# Machine-learning estimates for real and hypothetical materials

[ML-r2SCAN+D3] a-As37Te63 (at.%) (remark: a learned potential made the glass): predicted E_gap (excl. tail states) = 0.96 eV
[ML-r2SCAN+rVV10 with HSE06 band edges] In(110) (I4/mmm)/LaTaO4(100) (P2_1/c) contact (remark: this method failed a lab check): Φ_Bn = 0.86 eV
[ML-r2SCAN with HSE06's shift] amorphous Ge25P52S23 (remark: a learned potential made the glass; this method failed a lab check): predicted optical band gap E_g from the Tauc plot = 1.24 eV
[ML-r2SCAN+rVV10] a-La7As14Te54S25 (at.%) (remark: a learned potential made the glass): formation energy per atom (E_form) = -0.13 eV per atom
[ML-HSE06] Ba3HgCo2O6 in C2: ε_∞ = 4.26
[ML-r2SCAN with HSE06 band edges] BaYInO4 in P2_1/c, Y(In) (remark: further charges may be stable): (−/0) acceptor level above the valence band = 4.40 eV
[ML-r²SCAN] K3Zn7Ga4(111) surface in C2/m: surface energy = 0.51 J/m^2
[ML-HSE06] LuVO4 in I4_1/amd, H(i) (remark: further charges may be stable): (0/+) donor level above the valence band = 3.21 eV
[ML-HSE06 + SOC] interface of Ga0.5625In0.4375Sb with In0.8125Al0.1875As0.5625Sb0.4375 on InAs(110) (remark: this method failed a lab check): CBM of the second layer relative to the first layer = -0.36 eV
[ML-r2SCAN+rVV10] BeGa2Se4 in Pmn2_1: predicted bandgap = 1.95 eV
[ML-r2SCAN+rVV10] Ni3C(10-14) (R-3c) on top of TiSe2(0001) (P-3m1) (remark: this method failed a lab check): separation work = 1.79 J/m^2
[ML-r²SCAN] ScPt/c-BN(001) interface: γ_int = 2.58 J/m^2
[ML-r²SCAN] NaCu7Sn4O4 in F-43m: formation energy per atom = -0.55 eV per atom
[ML-r2SCAN+rVV10 with HSE06 band edges] monolayer phosphorene/Cu(100) (remark: this method failed a lab check): Φ_Bn = 0.42 eV
[ML-r²SCAN] K3La(VO4)2 in P21, (001) surface, from the bulk band edges: valence band maximum below the vacuum level = 6.30 eV
[ML-r2SCAN with HSE06's shift] a-Hf0.54Al0.29Y0.17O0.708N0.708 (remark: a learned potential made the glass; this method failed a lab check): predicted optical band gap E_g from the Tauc plot = 3.48 eV
[ML-r2SCAN+rVV10 with HSE06 band edges] Ba3W2O9(01-12) (R-3c) with a CdTe(100) (F-43m) overlayer: VBM of the film relative to the substrate = 2.88 eV
[an ML model of a dielectric-dependent hybrid + SOC] PbHf0.75Ge0.25O3/SrZr0.75Hf0.25O3 on Ba0.5Pb0.5Hf0.25Sn0.75O3(001) (remark: this method failed a lab check): VBM of the first layer relative to the second layer = 1.13 eV
[ML-r2SCAN+rVV10] monolayer WSe2/Au(110): work of separation without relaxation = 0.75 J/m^2
[ML-r²SCAN] Mg5PdSb2 in I4/mcm: incompressibility = 52 GPa
[ML-r²SCAN] interface between crystalline Ni3Ir and amorphous Al2O3, interfacial oxygen 7 nm⁻² (remark: a learned potential made the glass): ideal work of separation with unrelaxed surfaces = 1.61 J/m^2
[an ML model of a dielectric-dependent hybrid + SOC] interface of SrGe0.25Sn0.75O3 with Pb0.5Ca0.5SnO3 on SrTiO3(001) (remark: this method failed a lab check): VBM of the first layer relative to the second layer = -1.43 eV
[ML-r²SCAN] Pt8Cu in I4/mmm: formation energy per atom = -0.06 eV per atom
[ML-r²SCAN] Zn2PbN2(001) surface in P4_2/mbc: valence band maximum below the vacuum level = 3.81 eV